CuInS2(101) covered by SnF3(110)
functional: ML-r2SCAN+rVV10
remark: this method failed a lab check
work per unit area to separate the interface into two free surfaces: 0.57 J m-2

Pd(001) on BaO-ended BaTiO3(001) (cubic perovskite structure)
functional: ML-r2SCAN+rVV10
remark: this method failed a lab check
reversible work per unit area to separate the interface into two free surfaces: 0.96 J m-2

hafnium zirconium oxide Hf3ZrO (No. 15), O vacancy diffusion, path: the easiest
functional: ML-r2SCAN on a learned potential's paths
activation energy for migration: 2.43 eV

SrGeB2S6 (No. 148)
functional: ML-r2SCAN
m_h*: 1.27 m_e

LiInGaTe2As (No. 119)
functional: ML-r2SCAN+rVV10
bulk elastic modulus: 38.8 GPa

amorphous Si0.94Zr0.06OxNy (N/(N+O) = 0.76)
functional: ML-r2SCAN+rVV10
remark: a learned potential made the glass
modulus of elasticity: 210 GPa

CaSc4Pb2O11 (I-4m2)
functional: ML-r2SCAN+rVV10
electron effective mass m*: 0.51 m_e

Mn3Si3O10 (No. 15)
functional: ML-r2SCAN+U
formation enthalpy: -2.61 eV per atom

Ru2B3/Ge(001) Schottky contact
functional: ML-r2SCAN
areal energy density of the interface: 1.29 J m-2

Ba impurity in Ag at T = 850 K
functional: ML-r2SCAN
GB segregation free energy: -1.30 eV

interface of β-(Al0.25Ga0.75)2O3 with β-Al0.25In0.25Ga1.5O3, pseudomorphic on β-Al0.75In0.5Ga0.75O3(−201)
functional: an ML model of a dielectric-dependent hybrid + SOC
remark: this method failed a lab check
ΔE_v (β-Al0.5Ga1.5O3 relative to β-Al0.25In0.25Ga1.5O3): -0.06 eV

MgCN2 (R-3m), at 300 K
functional: ML-r2SCAN
monoisotopic lattice thermal conductivity: 26.1 W/m·K

potassium scandium bismuth sulfide K2Sc2Bi2S (No. 139), (001) face
functional: ML-r2SCAN+rVV10
workfunction: 2.25 eV

amorphous As44Al38Y15Mg3 oxynitride with 36% N
functional: ML-r2SCAN
remark: a learned potential made the glass
energy of formation: -2.08 eV per atom

Ba2YSbO6 (No. 225), point defect Er_Y, in the growth environment that most promotes this defect
functional: ML-r2SCAN with HSE06 band edges
remark: further charges may be stable
defect formation energy E^f for a mid-gap Fermi level: -0.21 eV

Si(100) covered by MgS(100), lattice match 2
functional: ML-r2SCAN+rVV10
remark: this method failed a lab check
work per unit area to separate the interface into two free surfaces: 0.66 J m-2